Machine-learning estimates for possibly hypothetical materials (not first-principles results).

NaAgZrS₃ in P2₁/m, (101) surface by an ML model of the study of adsorption in HSE06+D4 (starting from r2SCAN+rVV10's structures) -> adsorption energy of S by HSE06+D4 0.27 eV